formula	space group	theory	ε$_{∞}$
orthorhombic ditantalum pentoxide	Cmcm, orthorhombic	ML-hybrid DFT (HSE06)	3.81
triclinic Na$_{4}$GeBi$_{2}$F$_{14}$	P$\bar{1}$, triclinic	ML-hybrid DFT (HSE06)	2.28